| crystal | space group | system | theory | remark | result |
|---|---|---|---|---|---|
| Sc5As2Te2 | P-62m | - | ML-r²SCAN+rVV10 | - | shear modulus 47 GPa |
| amorphous SiO2–HfO2 dielectric stack incorporating a layer of P–Lu–O with cation fractions of 75% P and 25% Lu | - | - | ML-r²SCAN | a learned potential made the glass; this method failed a lab check; the HfO2 is largely crystalline | threshold shift -0.38 V |
| SrMgHf2S6 | C2/m | Hf on S's site | ML-r²SCAN with HSE06 band edges | further charges may be stable | transition level above valence band (0/-1) 2.5 eV |
| Ca4Ta2O9 | P-3c1 | - | ML-r²SCAN | - | mean lattice thermal conductivity with one isotope of each element at 300 K by the Boltzmann equation in r2SCAN 5 W/(m K) |
| KCaCr2O8·2H2O | C2/m | - | ML-r²SCAN | - | mean electron effective mass 8 electron masses |
| BaMg5In7 | Imm2 | - | ML-r²SCAN | - | plasma frequency 5.0 eV |
| Na (110) (Im-3m) on top of Bi (0001) (R-3m) | - | - | ML-r²SCAN+rVV10 | this method failed a lab check | work of separation 0.7 J/m² |
| Fe6Sn2Te | C2/m | (10-1) slab | ML-r²SCAN | - | work function 4.4 eV |
| antifluorite magnesium silicide | - | Al-for-Si substitution (AlSi), Δμ at the growth limit of lowest defect ΔHf | ML-r²SCAN with HSE06 band edges | further charges may be stable | formation energy with Fermi level in mid gap 0.9 eV |
| Ni6AsTe2 | I4_1md | (100) slab | ML-r²SCAN | - | work function 4.6 eV |
| MnSi3Ga4 | P4/mmm | - | ML-r²SCAN | - | plasma frequency 5.7 eV |
| CuPd(110) on O-ended PtCoO2(01−11) (delafossite structure) | - | - | ML-r²SCAN+rVV10 | this method failed a lab check | work of separation 2.3 J/m² |
| N18H24Br4Ga2S8 | C2/m | - | ML-r²SCAN+rVV10 | - | mean electron effective mass 1.2 electron masses |
| bilayer CdInCl4 | - | - | ML-r²SCAN+rVV10 | this method failed a lab check | work of separation 0.20 J/m² |
| Ba5Zn6 | Cmmm | (171) slab | ML-r²SCAN | - | adsorption energy of S by r2SCAN -3.0 eV |
| NdHg (100) (Pm-3m)/Bi2Te3 (0001) (R-3m) contact | - | - | ML-r²SCAN+rVV10 with HSE06 band edges | this method failed a lab check; 4f levels left out | electron barrier -0.7 eV |